{"formula": "Cu3Au (111) coating on calcite-structured MgCO3 (10−14)", "xc": "ML-r2SCAN+rVV10 with HSE06 band edges", "φBn [eV]": 3.0}
{"formula": "Ti (0001) coating on rhombohedral trifluoride-structured AlF3 (11−20)", "xc": "ML-r2SCAN+rVV10 with HSE06 band edges", "φBn [eV]": 3.1}
{"formula": "Pd(111) on LiCl(110) (rock salt structure)", "xc": "ML-r2SCAN+rVV10 with HSE06 band edges", "φBn [eV]": 4.3}
{"formula": "Li(110) on HfGeO4(001) (scheelite structure)", "xc": "ML-r2SCAN+rVV10 with HSE06 band edges", "φBn [eV]": 1.3}
{"formula": "CuAu (101) coating on fluorite-structured ThO2 (111)", "xc": "ML-r2SCAN+rVV10 with HSE06 band edges", "φBn [eV]": 2.9}
{"formula": "Ga (010) coating on rock salt-structured LiF (001)", "xc": "ML-r2SCAN+rVV10 with HSE06 band edges", "φBn [eV]": 6.4}
{"formula": "Ni(001) on MgCO3(10−14) (calcite structure)", "xc": "ML-r2SCAN+rVV10 with HSE06 band edges", "φBn [eV]": 2.6}
{"formula": "Tl (0001) coating on shcherbinaite-structured V2O5 (001)", "xc": "ML-r2SCAN+rVV10 with HSE06 band edges", "φBn [eV]": 0.5}
{"formula": "Ta (110) coating on GeO2 (110) (rutile type)", "xc": "ML-r2SCAN+rVV10 with HSE06 band edges", "φBn [eV]": 0.5}
{"formula": "Cu (001) coating on TiO2 (110) (rutile type)", "xc": "ML-r2SCAN+rVV10 with HSE06 band edges", "φBn [eV]": 0.5}
{"formula": "Ir (001) coating on K2NiF4-structured Sr2TiO4 (001)", "xc": "ML-r2SCAN+rVV10 with HSE06 band edges", "φBn [eV]": 0.7}
{"formula": "Cu(111) on Ti-ended CaTiO3(010) (orthorhombic perovskite structure)", "xc": "ML-r2SCAN+rVV10 with HSE06 band edges", "φBn [eV]": 0.4}